Machine-learning estimates, not calculations

Crystal	Functional	Remark	Result
fcc Co(100) deposited on pyroxene-type BiGaO$_{3}$(001)	ML-predicted r2SCAN+rVV10	this method failed a lab check: work of separation	work of separation (WoS) 1.32 J m⁻²
hexagonal Cd(10$\bar{1}$1) deposited on tetragonal CuAl$_{2}$(101)	ML-predicted r2SCAN+rVV10	-	work of separation (WoS) 1.68 J m⁻²
CuAu(101)/O-ended PtCoO$_{2}$(0001) (delafossite type)	ML-predicted r2SCAN+rVV10	this method has passed no lab check, and failed one on pairs that react	interfacial cleavage energy 2.64 J m⁻²
pyrochlore Ca$_{2}$Ta$_{2}$O$_{7}$(110) deposited on spinel MgSc$_{2}$S$_{4}$(110)	ML-predicted r2SCAN+rVV10	-	work of separation (WoS) 0.77 J m⁻²
orthorhombic VB(010) deposited on tetragonal SrGa$_{4}$(112)	ML-predicted r2SCAN+rVV10	-	work of separation (WoS) 3.25 J m⁻²
Fm-3m LaH2(111) on Cmcm HfTe5(010)	ML-predicted r2SCAN+rVV10	-	work of separation (WoS) 1.41 J m⁻²
TaN(11$\bar{2}$0) [P$\bar{6}$m2] deposited on tetragonal TeO$_{2}$(101)	ML-predicted r2SCAN+rVV10	this method failed a lab check: work of separation	work of separation (WoS) 3.38 J m⁻²
P4/mmm SrNb4O6(001) on Fm-3m HoAs(100)	ML-predicted r2SCAN+rVV10	-	work of separation (WoS) 1.64 J m⁻²
tetragonal MoO$_{2}$(001) deposited on SiO$_{2}$(001) [I$\bar{4}$2d]	ML-predicted r2SCAN+rVV10	this method failed a lab check: work of separation	work of separation (WoS) 3.45 J m⁻²
α2-Ti$_{3}$Al(0001) deposited on tetragonal CuInS$_{2}$(103)	ML-predicted r2SCAN+rVV10	this method failed a lab check: work of separation	work of separation (WoS) 3.06 J m⁻²
cubic LaZn(110) deposited on cubic Mo$_{3}$Ga(100)	ML-predicted r2SCAN+rVV10	-	work of separation (WoS) 3.14 J m⁻²
cubic ScB$_{12}$(100) deposited on orthorhombic Bi$_{2}$GeO$_{5}$(100)	ML-predicted r2SCAN+rVV10	this method failed a lab check: work of separation	work of separation (WoS) 2.45 J m⁻²
cubic ScNiBi(110) deposited on orthorhombic CaTiO$_{3}$(001)	ML-predicted r2SCAN+rVV10	-	work of separation (WoS) 1.07 J m⁻²
hexagonal Tm(0001) deposited on orthorhombic SrCaGe(001)	ML-predicted r2SCAN+rVV10	this method failed a lab check: work of separation	work of separation (WoS) 1.48 J m⁻²
Au(001) on Al2O3(11−20) (corundum structure)	ML-predicted r2SCAN+rVV10	this method failed a lab check: a work of adhesion's change between two substrates	interfacial cleavage energy 0.76 J m⁻²
hexagonal Co(0001) deposited on L12 CuAu$_{3}$(100)	ML-predicted r2SCAN+rVV10	-	work of separation (WoS) 3.4 J m⁻²